ML-r²SCAN gives Al2 K1 P1 Se2 (P-4m2, No. 115) (absolute temperature 300 K) a lattice contribution to thermal conductivity in the isotopically pure limit of 5 W/(m·K). ML-HSE06 gives glassy Ge22Sb10Se68 (remark: a learned potential made the glass) a predicted gap without tail states of 2.3 eV. ML-DD-RSH-CAM gives the Se vacancy in Ba1 Cu1 Se3 Y1 (Cmcm, No. 63) (remark: further charges may be stable) a donor level (0/+) above E_v of 1.7 eV. ML-PBEsol gives VPtAl (P63/mmc) an electrical resistivity at 300 K of 43 μΩ·cm. ML-r²SCAN predicts that Cu2 In1 Sr6 (211) (Immm, No. 71) has an E_vac − E_F of 2.7 eV. ML-HSE06 gives a Se-on-Ga antisite in Ga1 Na1 O1 Se1 (Pmc21, No. 26) (remark: further charges may be stable) an acceptor level (−/0) above E_v of 1.7 eV. ML-r²SCAN with HSE06 band edges predicts that an O-on-Se antisite in Bi1 La1 O2 Se2 Tl2 (P1, No. 1) (at the allowed chemical potentials that minimize its formation energy) (remark: further charges may be stable) has a midgap formation energy of 0.8 eV. ML-r²SCAN+rVV10 predicts that Tl(0001) on Sr2TiO4(001) (K2NiF4 structure) (remark: this method failed a lab check) has a W_sep of 0.6 J m-2. ML-r²SCAN+rVV10 predicts that Pnma TaVO5(010) on Fm-3m Li2O(111) (remark: this method failed a lab check) has a W_sep of 0.6 J m-2. an ML model of a dielectric-dependent hybrid with spin–orbit coupling predicts that the PbTiO3/Ba0.5Sr0.5Hf0.25Ti0.75O3 interface, coherently strained to (001)-oriented LaScO3 (remark: this method failed a lab check) has a band offset VBM(PbTiO3) − VBM(Ba0.5Sr0.5Hf0.25Ti0.75O3) of 1.0 eV. ML-r²SCAN predicts that the (110) surface of Dy7Pt4Ge6 (Cmmm) has a specific surface energy of 1.3 J m-2. an ML model of a dielectric-dependent hybrid with spin–orbit coupling gives Ba0.5Ca0.5Hf0.25Sn0.75O3/KNbO3 on YLuO3(001) (remark: this method failed a lab check) a band offset VBM(Ba0.5Ca0.5Hf0.25Sn0.75O3) − VBM(KNbO3) of -0.7 eV.